Surrogate-model predictions for real and hypothetical materials (not calculations)

When non-crystalline Si–Y–Al–O (23.9 at.% Si, 7.4 at.% Y, 3.9 at.% Al and 64.8 at.% O) is calculated with ML-r2SCAN meta-GGA (remark: a learned potential made the glass), the formation energy per atom is -3.12 eV per atom.

We ran ML-r2SCAN meta-GGA on amorphous Si59Y37Ba4 oxide (remark: a learned potential made the glass) and found that its formation energy per atom is -3.27 eV per atom.

We ran ML-r²SCAN+D3 on non-crystalline GeAsSeS (atomic ratio Ge:As:Se:S = 13:57:4:26) (remark: a learned potential made the glass) and found that its formation energy per atom is -0.01 eV per atom.

When amorphous Sb33Se67 is calculated with ML-r²SCAN+D3 (remark: a learned potential made the glass), the formation energy per atom is -0.12 eV per atom.

When non-crystalline SiAsSeS (atomic ratio Si:As:Se:S = 12:42:19:27) is calculated with ML-r²SCAN+D3 (remark: a learned potential made the glass), the formation energy per atom is -0.18 eV per atom.

We ran ML-r²SCAN+D3 on non-crystalline GeSiTeSe (atomic ratio Ge:Si:Te:Se = 10:41:45:4) (remark: a learned potential made the glass) and found that its formation energy per atom is 0.01 eV per atom.

We ran ML-r2SCAN meta-GGA on non-crystalline Y–Mg–Si–O (28.1 at.% Y, 6.4 at.% Mg, 5.6 at.% Si and 59.8 at.% O) (remark: a learned potential made the glass) and found that its formation energy per atom is -3.47 eV per atom.

We ran ML-r²SCAN+D3 on non-crystalline GeSiSe (atomic ratio Ge:Si:Se = 24:32:44) (remark: a learned potential made the glass) and found that its formation energy per atom is -0.15 eV per atom.